Surrogate-model predictions

Calculations on interstitial Cu next to interstitial Fe in wurtzite GaN with estimated HSE06 yield an energy lowering upon pairing, Cu_i(+1) + Fe_i(0) + e⁻ → Cu_i–Fe_i(0) of 0.88 eV.

With ML-predicted HSE06, we obtain for the nearest-neighbour pair of a single Ti vacancy and C occupying one O site in tetragonal SrTiO3 (I4/mcm) a complex binding energy, C_O(+6) + v_Ti(-4) → C_O–v_Ti(+2) of 3.58 eV.

With ML-HSE06, we obtain for a complex of Si occupying one Al site and Sn at a site normally held by Al at nearest-neighbour separation in wurtzite AlN an energy released by the reaction Si_Al(-1) + Sn_Al(-1) → Si_Al–Sn_Al(-2) of 1.04 eV.

Calculations on As on O's site next to N on Si's site in sinoite (Si2N2O) with estimated HSE06 yield an energy lowering upon pairing, As_O(0) + N_Si(+1) → As_O–N_Si(+1) of 2.66 eV.

Calculations on Ba on W's site next to Zn on W's site in 2H-WSe2 (P63/mmc) with surrogate HSE06 (remark: shallow levels aren't counted) yield a ε(-2/-3) − E_V of 1.25 eV.

With surrogate HSE06, we obtain for Ga in interstitial configuration in the +1 charge state in rutile GeO2 a kinetic barrier to long-range diffusion of 0.79 eV.

With ML-estimated HSE06, we obtain for the K_i defect adjacent to substitutional F on the As site in cubic GaAs (remark: shallow levels aren't counted) a location of ε(+1/-1) above the valence band edge of 0.92 eV.

With ML-estimated HSE06, we obtain for Ca on In's site next to Si on O's site in bixbyite In2O3 a pair binding energy at total charge +3 of 2.22 eV.

With ML-HSE06, we obtain for migration of interstitial Ni in BAs (F-43m) (zinc-blende, charge +2) a migration barrier of 1.68 eV.

With surrogate HSE06, we obtain for an extra F atom between lattice sites as a nearest neighbour of Be at an interstitial site in diamond (C) an energy gain upon Be_i(0) + F_i(-1) → Be_i–F_i(-1) of 0.76 eV.

With surrogate HSE06, we obtain for Re on Hf's site next to interstitial Na in Hf0.5Zr0.5O2 in hafnia's polar orthorhombic form, with Hf and Zr in alternate (001) planes a binding energy associated with Re_Hf(0) + Na_i(+1) → Re_Hf–Na_i(+1) of 0.18 eV.

With surrogate r2SCAN, we obtain for interstitial N in the -1 charge state in 3C-SiC a kinetic barrier to long-range diffusion of 2.43 eV.

With estimated HSE06, we obtain for the vanadium interstitial neighboring a substitutional scandium dopant in diamond cubic Si a binding energy of the complex (energy released on pairing) for (Sc_{Si}-vanadium_{i})^0 formed from Sc_{Si}^- + vanadium_{i}^+ of 1.01 eV.

Calculations on an extra Mn atom between lattice sites next to N substituting for Si in zinc-blende SiGe (F-43m) (an ordered alloy) with ML-HSE06 (remark: shallow levels aren't counted) yield a (+1/0) level measured from the valence band maximum of 0.45 eV.

With ML-HSE06, we obtain for a single N atom replacing O and As substituting for Al side by side in rhombohedral LaAlO3 (R-3c) a binding energy for As_Al(+2) + N_O(+4) → As_Al–N_O(+6) of -1.13 eV.

With ML-predicted HSE06, we obtain for a nearest-neighbor pair of an extra, interstitial Cr atom and substitutional F on the O sublattice in β-Ga2O3 a complex binding energy for total charge +1 of 0.17 eV.